Surrogate-model predictions

The Cl–Ti complex (Clᵢ–Ti_Si) in 4H-SiC in P6₃mc was studied in estimated HSE06 hybrid DFT, where its binding energy (positive if they attract) (Fermi level at mid-gap) equals 0.92 eV.

Within estimated HSE06 hybrid DFT, the Ge–As complex (Ge_Si–As_Si) in diamond cubic Si in Fd-3m is found to have a binding energy (positive if they attract) (Fermi level at the conduction band's bottom) of -0.01 eV.